Please note that all values here are machine-learned estimates of the indicated method's results, not actual calculations or measurements. Some random noise has been added.

For the binding energy Eb for neutral pair from neutral constituents (positive = bound) of the complex formed by an Al interstitial defect and a Ge atom occupying an In lattice site (Al_{i}–Ge_{In}) in ZB indium(III) phosphide, estimated HSE06 yields 0.3 eV.
For the association energy for neutral defects (energy cost of separating the pair) for Se on Te's site next to interstitial Cu in ZnTe (F-43m), the estimated HSE06 value is about 0.2 eV.
For the P$_\text{O}$–C$_\text{i}$ pair in C-type yttrium sesquioxide, the E$_b$ (positive if bound) for neutral defects expected from estimated HSE06 is 3.2 eV.
For Cu on Ga's site next to interstitial Pt in CuAu-I ordered InGaAs2 (P-4m2, an ordered alloy), estimated HSE06 gives the E_bind (neutral defects, > 0 is attractive) as 1.1 eV.
The estimated HSE06 number for the binding energy (positive if they attract) (between neutral defects) of S on O's site next to Ti on Si's site in Si2N2O (Cmc21) is 0.5 eV.
Note that the estimated HSE06 binding energy for neutral pair from neutral constituents (positive means attraction) for As on In's site next to Cl on O's site in bixbyite In2O3 (Ia-3) is -0.2 eV.
The binding energy of the complex (isolated defects minus complex) for neutral pair from neutral constituents for the (N_O + Si_Hf) complex in o-hafnium oxide (Pca2₁, #29), according to estimated HSE06, is about 0.7 eV.
At the estimated HSE06 level, the binding energy for neutral defects (positive = bound) for a scandium interstitial adjacent to nitrogen at the oxygen position in rhombohedral perovskite LaAlO3 is 4.59 eV.
In this work, the binding energy E_b for neutral defects (energy cost of separating the pair) for Sb on O's site next to interstitial Fe in MgO (Fm-3m) at the estimated HSE06 level is about 5.89 eV.
If you need the binding energy (positive if they attract) (between neutral defects) for La on N's site next to interstitial Mo in Si2N2O (Cmc21), estimated HSE06 gives 4.45 eV.
The pair binding energy (neutral pair from neutral constituents, > 0 is attractive) obtained with estimated HSE06 for the nickel-platinum pair (Ni_Al–Pt_i) in rhombohedral AlLaO3 (R-3c) is about 1.3 eV.
Method: estimated HSE06; property: binding energy E_b for neutral defects (positive if bound); structure: an As dopant on a Zn site complexed with interstitial vanadium in indium gallium zinc oxide (InGaZnO4) (P2/m, No. 10, an ordered alloy); value: 1.3 eV.
What does estimated HSE06 give for the binding energy of single-layer WS2 with one scandium atom in place of a host W atom sitting right next to the S vacancy (remark: all defects neutral)? 0.70 eV.
For the binding energy (neutral pair from neutral constituents, > 0 is attractive) for the titanium–platinum complex (Ti(i)–Pt(Zn)) in zincblende zinc selenide (F-43m), the estimated HSE06 value is 2.8 eV.
